Machine-learning estimates for possibly hypothetical materials (not simulated directly):

## 1L-PtS₂/IrTe₂ interface
ML-r2SCAN+rVV10 results
unrelaxed interfacial cleavage energy: 0.33 J/m²